Estimates for ideal, clean interfaces

Zn(0001)/CaO(110) interface by ML-predicted r2SCAN+rVV10 (remark: this method failed a lab check: a work of adhesion's change between two substrates) → separation work 1.3 J/m^2
ZrW2(111)/MgI2(0001) by ML-predicted r2SCAN+rVV10 (remark: this method failed a lab check: work of separation) → ideal work of separation (W_sep) 0.59 J/m^2
ZrMo2(110)/ScRh3(100) by ML-predicted r2SCAN+rVV10 → ideal work of separation (W_sep) 5.46 J/m^2
P42/mnm Bi2MgO6(101) on P3121 AlPO4(10-10) by ML-predicted r2SCAN+rVV10 → ideal work of separation (W_sep) 1.16 J/m^2